Surrogate-model predictions

Calculations on a K interstitial complexed with an O self-interstitial (K<sub>i</sub>–O<sub>i</sub>) in quartz (SiO<sub>2</sub>) in P3<sub>2</sub>21, #154 with ML-HSE06 (remark: shallow levels aren't counted) yield a (+2/+1) defect level above the top of the valence band of 0 eV. Calculations on Te on Si's site next to interstitial Li in diamond cubic Si in Fd-3m with estimated HSE06 yield an E<sub>bind</sub> ((Te<sub>Si</sub>-Li<sub>i</sub>)<sup>••</sup> from Te<sub>Si</sub><sup>•</sup> + Li<sub>i</sub><sup>•</sup>, energy released on pairing) of -0.24 eV. Calculations on substitutional Sn on the Mo site complexed with a C interstitial (Sn<sub>Mo</sub>–C<sub>i</sub>) in 2H-MoS<sub>2</sub> with ML-predicted HSE06 yield an E<sub>bind</sub> (neutral defects, energy released on pairing) of 2.65 eV. With estimated HSE06, we obtain for B on C's site next to Ge on Si's site in 3C-SiC in F-43m an E<sub>bind</sub> (neutral defects, energy released on pairing) of 0.2 eV. Calculations on Hf on Sn's site next to a vacancy of Sn in rutile SnO2 in P42/mnm with surrogate HSE06 yield an E<sub>bind</sub> ((Hf<sub>Sn</sub>-V<sub>Sn</sub>)′ from Hf<sub>Sn</sub><sup>×</sup> + V<sub>Sn</sub>′, energy released on pairing) of 1.16 eV. With ML-HSE06, we obtain for Pd migration by the interstitial mechanism in AlN in P63mc (wurtzite, charge +2) a migration barrier of 1.66 eV. With ML-predicted r²SCAN, we obtain for Y migration by the interstitial mechanism in C in Fd-3m (diamond-cubic, charge +3) a migration barrier of 2.7 eV. With ML-HSE06, we obtain for substitutional B on the In site complexed with substitutional Zn on the In site (B<sub>In</sub>–Zn<sub>In</sub>) in zincblende InP an E<sub>bind</sub> ((B<sub>In</sub>-Zn<sub>In</sub>)′ from B<sub>In</sub><sup>×</sup> + Zn<sub>In</sub>′, energy released on pairing) of -0.05 eV. With estimated HSE06, we obtain for substitutional K on the Ga site complexed with a Ni interstitial (K<sub>Ga</sub>–Ni<sub>i</sub>) in cubic GaAs an E<sub>bind</sub> ((K<sub>Ga</sub>-Ni<sub>i</sub>)′ from K<sub>Ga</sub>′ + Ni<sub>i</sub><sup>×</sup>, energy released on pairing) of 0.69 eV. With estimated HSE06, we obtain for substitutional P on the Hf site complexed with substitutional Sc on the Hf site (P<sub>Hf</sub>–Sc<sub>Hf</sub>) in monoclinic HfO<sub>2</sub> (remark: shallow levels aren't counted) a (+1/0) defect level above the top of the valence band of 0.59 eV. Calculations on substitutional Y on the B site complexed with substitutional Zr on the B site (Y<sub>B</sub>–Zr<sub>B</sub>) in hexagonal BN with ML-predicted HSE06 (remark: shallow levels aren't counted) yield a (+2/+1) defect level above the top of the valence band of 0.41 eV. With surrogate HSE06, we obtain for Hf migration by the vacancy mechanism in ZrO2 in P42/nmc (tetragonal, on Zr's site, paired with a vacancy of Zr, charge -4) a migration barrier of 3.3 eV. Calculations on substitutional B on the Hf site complexed with substitutional La on the Hf site (B<sub>Hf</sub>–La<sub>Hf</sub>) in ZrHfO<sub>4</sub> in Pc, #7 (compositionally ordered alloy) with surrogate HSE06 yield an E<sub>bind</sub> (Fermi energy at the conduction band edge, energy released on pairing) of 0.06 eV. Calculations on substitutional C on the O site complexed with a N interstitial (C<sub>O</sub>–N<sub>i</sub>) in rutile GeO<sub>2</sub> in P4<sub>2</sub>/mnm, #136 with ML-predicted HSE06 (remark: shallow levels aren't counted) yield a (+1/0) defect level above the top of the valence band of 2.63 eV. With ML-estimated r²SCAN, we obtain for In<sub>i</sub> migration in ZnTe in F-43m, #216 (zinc-blende, +1 charge state) a migration barrier of 0.95 eV. With surrogate HSE06, we obtain for interstitial vanadium diffusion in BAs in F-43m, #216 (zinc-blende, neutral) a migration barrier of 2.53 eV. Calculations on substitutional Y on the In site complexed with a N interstitial (Y<sub>In</sub>–N<sub>i</sub>) in c-In<sub>2</sub>O<sub>3</sub> with surrogate HSE06 (remark: shallow levels aren't counted) yield a (0/−1) defect level above the top of the valence band of 2.23 eV. With ML-estimated HSE06, we obtain for substitutional F on the O site complexed with substitutional Lu on the Hf site (F<sub>O</sub>–Lu<sub>Hf</sub>) in HfSiO<sub>4</sub> in I4<sub>1</sub>/amd, #141 (remark: shallow levels aren't counted) a (0/−2) defect level above the top of the valence band of 5.9 eV. Calculations on vacancy-assisted diffusion of substitutional I on O sites in Al<sub>5</sub>Y<sub>3</sub>O<sub>12</sub> in Ia-3d, #230 (garnet, +3 charge state) with ML-estimated HSE06 yield a migration barrier of 2.46 eV. With ML-predicted HSE06, we obtain for Zr on La's site next to interstitial H in hexagonal La2O3 in P-3m1 an E<sub>bind</sub> (Fermi energy at the conduction band edge, energy released on pairing) of 0.03 eV. Calculations on substitutional C on the N site complexed with a Cr interstitial (C<sub>N</sub>–Cr<sub>i</sub>) in hexagonal GaN with ML-HSE06 (remark: shallow levels aren't counted) yield a (+3/+2) defect level above the top of the valence band of 0.19 eV. With surrogate r²SCAN, we obtain for Co<sub>i</sub> migration in ZnGaInO<sub>4</sub> in P2/m, #10 (ordered crystalline, +1 charge state) a migration barrier of 0.5 eV. Calculations on substitutional I on the O site complexed with substitutional Se on the O site (I<sub>O</sub>–Se<sub>O</sub>) in cubic Y<sub>2</sub>O<sub>3</sub> with ML-HSE06 yield an E<sub>bind</sub> ((I<sub>O</sub>-Se<sub>O</sub>)<sup>••</sup> from I<sub>O</sub><sup>•</sup> + Se<sub>O</sub><sup>•</sup>, energy released on pairing) of 0.38 eV. With surrogate HSE06, we obtain for Sn on Zn's site next to interstitial Mn in wurtzite ZnO in P63mc an E<sub>bind</sub> (Fermi energy at mid-gap, energy released on pairing) of -1.04 eV. With ML-predicted HSE06, we obtain for substitutional N on the O site complexed with substitutional Zr on the Ti site (N<sub>O</sub>–Zr<sub>Ti</sub>) in anatase (TiO<sub>2</sub>) an E<sub>bind</sub> ((N<sub>O</sub>-Zr<sub>Ti</sub>)′ from N<sub>O</sub>′ + Zr<sub>Ti</sub><sup>×</sup>, energy released on pairing) of -0.21 eV. With ML-estimated r²SCAN, we obtain for As<sub>i</sub> migration in WSe<sub>2</sub> in P6<sub>3</sub>/mmc, #194 (bulk 2H, +1 charge state) a migration barrier of 0.97 eV. Calculations on Ge on Al's site next to I on O's site in alpha-Al2O3 in R-3c with estimated HSE06 yield an E<sub>bind</sub> ((Ge<sub>Al</sub>-I<sub>O</sub>)<sup>×</sup> from Ge<sub>Al</sub>′ + I<sub>O</sub><sup>•</sup>, energy released on pairing) of 1.23 eV. With surrogate r²SCAN, we obtain for vacancy-assisted diffusion of substitutional Ta on Ge sites in Ge in Fd-3m, #227 (diamond-cubic, -2 charge state) a migration barrier of 1.38 eV. With ML-predicted HSE06, we obtain for substitutional Si on the O site complexed with substitutional Sr on the Sc site (Si<sub>O</sub>–Sr<sub>Sc</sub>) in cubic Sc<sub>2</sub>O<sub>3</sub> in Ia-3, #206 an E<sub>bind</sub> ((Si<sub>O</sub>-Sr<sub>Sc</sub>)′′′ from Si<sub>O</sub>′′ + Sr<sub>Sc</sub>′, energy released on pairing) of -0.45 eV. Calculations on Al migration by the interstitial mechanism in SrTiO3 in I4/mcm (tetragonal, charge +1) with ML-predicted r²SCAN yield a migration barrier of 1.17 eV. Calculations on substitutional Y on the Zn site complexed with a vacancy on the Zn sublattice (Y<sub>Zn</sub>–V<sub>Zn</sub>) in zincblende ZnSe with ML-HSE06 yield an E<sub>bind</sub> ((Y<sub>Zn</sub>-V<sub>Zn</sub>)<sup>•</sup> from Y<sub>Zn</sub><sup>•</sup> + V<sub>Zn</sub><sup>×</sup>, energy released on pairing) of 0.42 eV. Calculations on a Cu interstitial complexed with a Na interstitial (Cu<sub>i</sub>–Na<sub>i</sub>) in zincblende SiGe (compositionally ordered alloy) with estimated HSE06 yield an E<sub>bind</sub> ((Cu<sub>i</sub>-Na<sub>i</sub>)<sup>×</sup> from Cu<sub>i</sub>′ + Na<sub>i</sub><sup>•</sup>, energy released on pairing) of 0.69 eV.